# Neural-network predictions for possibly hypothetical materials (not first-principles results)

ML-r2SCAN+rVV10 gives Cs2AsCl5 (P213) a distance to the next conduction band of 0.0 eV. ML-r2SCAN+rVV10 predicts that Fe₂ScBr₅ (#146) has a distance to the next conduction band of 0.1 eV. ML-r²SCAN gives half-Heusler GaPtTa a distance to the next conduction band of 0.5 eV. ML-r2SCAN+rVV10 predicts that KScSeTe (R3m) has a distance to the next conduction band of 1.3 eV. ML-r²SCAN gives K2BPaO6 (Fm-3m) a distance to the next conduction band of 0.5 eV. ML-r2SCAN+rVV10 predicts that Sn₂Ba₁₀Ge₃Br₃₀ (#12) has a distance to the next conduction band of 0.1 eV. ML-r2SCAN+rVV10 predicts that TaCoH₁₀C₁₂N₆ (#2) has a distance to the next conduction band of 0.1 eV. ML-r2SCAN+rVV10 predicts that ZnScCsTe₃ (#63) has a distance to the next conduction band of 0.1 eV. ML-r²SCAN predicts that BaHfP₂O₈ (#146) has a distance to the next conduction band of 0.1 eV. ML-r2SCAN+rVV10 predicts that Rb₃LiK₂Cl₆ (#12) has a distance to the next conduction band of 1.5 eV. ML-r²SCAN gives U₂Na₆S₄O₂₁ (#2) a distance to the next conduction band of 0.0 eV. ML-r2SCAN+rVV10 gives Ac₂H₂I₃Cl (#156) a distance to the next conduction band of 0.3 eV. ML-r²SCAN gives Nb₂Sc₂GeO₁₀ (#9) a distance to the next conduction band of 0.1 eV. ML-r²SCAN gives CaMg₂Na₂H₈ (#55) a distance to the next conduction band of 0.2 eV. ML-r2SCAN+rVV10 gives Ag3NbSe2S2 (Cmm2) a distance to the next conduction band of 0.2 eV. ML-r2SCAN+rVV10 predicts that C9H13CuN4O4 (P-1) has a distance to the next conduction band of 0.2 eV. ML-r2SCAN+rVV10 gives AcSI (#12) a distance to the next conduction band of 0.5 eV. ML-r²SCAN predicts that VCaAgO₄ (#82) has a distance to the next conduction band of 0.5 eV. ML-r2SCAN+rVV10 gives C6Ag2Cl3NO2 (P-1) a distance to the next conduction band of 0.1 eV. ML-r²SCAN predicts that NaP4N7 (C2/c) has a distance to the next conduction band of 0.3 eV. ML-r2SCAN+rVV10 gives Si10H16Cl2N4 (C2/c) a distance to the next conduction band of 0.0 eV. ML-r²SCAN gives GaFr₂F₅ (#123) a distance to the next conduction band of 2.2 eV. ML-r2SCAN+rVV10 predicts that Rb3BP2 (C2/c) has a distance to the next conduction band of 0.3 eV. ML-r²SCAN gives Nb₇LaSe₁₉ (#150) a distance to the next conduction band of 0.0 eV. ML-r²SCAN predicts that ScNbO4 (C2) has a distance to the next conduction band of 0.2 eV. ML-r2SCAN+rVV10 predicts that Hg3GeS2F6 (P-3m1) has a distance to the next conduction band of 1.6 eV. ML-r2SCAN+rVV10 predicts that C₅H₅NO₃W (#14) has a distance to the next conduction band of 0.0 eV. ML-r2SCAN+rVV10 gives Rb3BSe3 (C2/m) a distance to the next conduction band of 0.4 eV. ML-r²SCAN gives Ga₂SbSe₄ (#126) a distance to the next conduction band of 0.0 eV. ML-r²SCAN predicts that TiAl₂SrO₆ (#148) has a distance to the next conduction band of 0.1 eV. ML-r²SCAN gives Dy₂SrO₄ (#227) a distance to the next conduction band of 0.8 eV. ML-r²SCAN predicts that PtPbBaS₃ (#12) has a distance to the next conduction band of 0.6 eV.